| formula | theory | remark | result |
|---|---|---|---|
| InAlSb (In fraction 0.0625)/GaAsSb (Sb fraction 0.5) interface on a (001) InP substrate | ML-HSE06 + spin-orbit coupling | this method failed a lab check | VBM of In$_{0.0625}$Al$_{0.9375}$Sb relative to GaAs$_{0.5}$Sb$_{0.5}$ 0.08 eV |
| Hg0.1875Zn0.25Cd0.4375Mg0.125Te/Hg0.0625Mg0.9375Te on Hg0.625Mg0.375Te(001) | ML-HSE06 + spin-orbit coupling | this method failed a lab check | VBM of Hg$_{0.1875}$Zn$_{0.25}$Cd$_{0.4375}$Mg$_{0.125}$Te relative to Hg$_{0.0625}$Mg$_{0.9375}$Te 0.63 eV |
| GaAsSb (Sb fraction 0.3125)/InAsP (P fraction 0.8125) interface on a (001) GaSb substrate | ML-HSE06 + spin-orbit coupling | this method failed a lab check | VBM of GaAs$_{0.6875}$Sb$_{0.3125}$ relative to InAs$_{0.1875}$P$_{0.8125}$ 0.62 eV |
| In0.125Ga0.875As0.1875Sb0.8125/Al0.625Ga0.375Sb on GaSb(110) | ML-HSE06 + spin-orbit coupling | this method failed a lab check | VBM of In$_{0.125}$Ga$_{0.875}$As$_{0.1875}$Sb$_{0.8125}$ relative to Al$_{0.625}$Ga$_{0.375}$Sb 0.20 eV |
| GaAs0.5Sb0.5/InAs0.125P0.875 on GaAs(001) | ML-HSE06 + spin-orbit coupling | this method failed a lab check | VBM of GaAs$_{0.5}$Sb$_{0.5}$ relative to InAs$_{0.125}$P$_{0.875}$ 0.81 eV |
| MgS0.5625Te0.4375/Cd0.8125Mg0.1875Se on ZnTe(001) | ML-HSE06 + spin-orbit coupling | this method failed a lab check | VBM of MgS$_{0.5625}$Te$_{0.4375}$ relative to Cd$_{0.8125}$Mg$_{0.1875}$Se 0.12 eV |
| In0.75Ga0.25As0.4375P0.5625/In0.125Al0.75Ga0.125As on GaAs(001) | ML-HSE06 + spin-orbit coupling | this method failed a lab check | VBM of In$_{0.75}$Ga$_{0.25}$As$_{0.4375}$P$_{0.5625}$ relative to In$_{0.125}$Al$_{0.75}$Ga$_{0.125}$As 0.28 eV |
| Al0.625Ga0.375As0.125P0.875/GaAs0.75P0.25 on GaAs(001) | ML-HSE06 + spin-orbit coupling | this method failed a lab check | VBM of Al$_{0.625}$Ga$_{0.375}$As$_{0.125}$P$_{0.875}$ relative to GaAs$_{0.75}$P$_{0.25}$ -0.55 eV |
| InAsSb (Sb fraction 0.125)/Cd$_{0.5}$Mg$_{0.5}$S$_{0.3125}$Se$_{0.3125}$Te$_{0.375}$ interface on a (001) In$_{0.75}$Al$_{0.25}$As substrate | ML-HSE06 + spin-orbit coupling | this method failed a lab check | VBM of InAs$_{0.875}$Sb$_{0.125}$ relative to Cd$_{0.5}$Mg$_{0.5}$S$_{0.3125}$Se$_{0.3125}$Te$_{0.375}$ 0.91 eV |
| In0.125Al0.875P/Al0.1875Ga0.8125P on InP(110) | ML-HSE06 + spin-orbit coupling | this method failed a lab check | VBM of In$_{0.125}$Al$_{0.875}$P relative to Al$_{0.1875}$Ga$_{0.8125}$P -0.40 eV |
| GaAs0.5625Sb0.4375/In0.3125Al0.125Ga0.5625P on GaSb(110) | ML-HSE06 + spin-orbit coupling | this method failed a lab check | VBM of GaAs$_{0.5625}$Sb$_{0.4375}$ relative to In$_{0.3125}$Al$_{0.125}$Ga$_{0.5625}$P 0.48 eV |
| MgS/AlAs0.25Sb0.75 on Al0.5625Ga0.4375Sb(001) | ML-HSE06 + spin-orbit coupling | this method failed a lab check | VBM of MgS relative to AlAs$_{0.25}$Sb$_{0.75}$ -2.18 eV |
| Al$_{0.875}$Ga$_{0.125}$As$_{0.6875}$P$_{0.3125}$/In$_{0.125}$Ga$_{0.875}$As$_{0.875}$Sb$_{0.125}$ interface on a (001) GaAs$_{0.4375}$P$_{0.5625}$ substrate | ML-HSE06 + spin-orbit coupling | this method failed a lab check | VBM of Al$_{0.875}$Ga$_{0.125}$As$_{0.6875}$P$_{0.3125}$ relative to In$_{0.125}$Ga$_{0.875}$As$_{0.875}$Sb$_{0.125}$ -0.99 eV |
| SiGe (Ge fraction 0.53125)/SiGe (Ge fraction 0.1875) interface on a (110) Ge substrate | ML-HSE06 + spin-orbit coupling | this method failed a lab check | VBM of Si$_{0.46875}$Ge$_{0.53125}$ relative to Si$_{0.8125}$Ge$_{0.1875}$ 0.18 eV |
| GaAs/InGaP (In fraction 0.125) interface on a (110) GaP substrate | ML-HSE06 + spin-orbit coupling | this method failed a lab check | VBM of GaAs relative to In$_{0.125}$Ga$_{0.875}$P 0.69 eV |
| In0.25Ga0.75Sb/InAs on In0.3125Al0.375Ga0.3125As0.6875Sb0.3125(001) | ML-HSE06 + spin-orbit coupling | this method failed a lab check | VBM of In$_{0.25}$Ga$_{0.75}$Sb relative to InAs 0.78 eV |
| In0.4375Ga0.5625P0.3125Sb0.6875/InSb on InP(001) | ML-HSE06 + spin-orbit coupling | this method failed a lab check | VBM of In$_{0.4375}$Ga$_{0.5625}$P$_{0.3125}$Sb$_{0.6875}$ relative to InSb -0.51 eV |
| CdMgTe (Cd fraction 0.5625)/CdSTe (Te fraction 0.75) interface on a (001) CdTe substrate | ML-HSE06 + spin-orbit coupling | this method failed a lab check | VBM of Cd$_{0.5625}$Mg$_{0.4375}$Te relative to CdS$_{0.25}$Te$_{0.75}$ -0.21 eV |
| InAs0.1875P0.8125/AlAs0.5625Sb0.4375 on InP(110) | ML-HSE06 + spin-orbit coupling | this method failed a lab check | VBM of InAs$_{0.1875}$P$_{0.8125}$ relative to AlAs$_{0.5625}$Sb$_{0.4375}$ -0.25 eV |
| GaN/HgO on GaN(0001) | ML-HSE06 + spin-orbit coupling | this method failed a lab check | VBM of GaN relative to HgO -0.52 eV |
| AlGaAs (Al fraction 0.75)/SiGe (Ge fraction 0.75) interface on a (001) Ge substrate | ML-HSE06 + spin-orbit coupling | this method failed a lab check | VBM of Al$_{0.75}$Ga$_{0.25}$As relative to Si$_{0.25}$Ge$_{0.75}$ -0.86 eV |
| InP/In$_{0.25}$Al$_{0.625}$Ga$_{0.125}$Sb interface on a (001) GaSb substrate | ML-HSE06 + spin-orbit coupling | this method failed a lab check | VBM of InP relative to In$_{0.25}$Al$_{0.625}$Ga$_{0.125}$Sb -0.68 eV |
| In$_{0.1875}$Al$_{0.6875}$Ga$_{0.125}$N/InAlN (In fraction 0.25) interface on a (10$\bar{1}$0) GaN substrate | ML-HSE06 + spin-orbit coupling | this method failed a lab check | VBM of In$_{0.1875}$Al$_{0.6875}$Ga$_{0.125}$N relative to In$_{0.25}$Al$_{0.75}$N -0.09 eV |
| SiGe (Ge fraction 0.40625)/AlGaAs (Al fraction 0.4375) interface on a (110) Ge substrate | ML-HSE06 + spin-orbit coupling | this method failed a lab check | VBM of Si$_{0.59375}$Ge$_{0.40625}$ relative to Al$_{0.4375}$Ga$_{0.5625}$As 0.45 eV |